Estimated by a model fitted to DFT

ML-estimated HSE06 gives a complex of the Si-on-Hf substitution and substitutional P on the Hf site at nearest-neighbour separation in polar orthorhombic HfO2 in Pca21 (remark: shallow levels aren't counted) a -1/-3 level below the conduction band minimum of 1 eV.
ML-predicted HSE06 predicts that a nearest-neighbor pair of Sr at a Zr site and C on the Zr site in monoclinic ZrO2 (remark: shallow levels aren't counted) has a E_C − ε(+1/0) of 4.56 eV.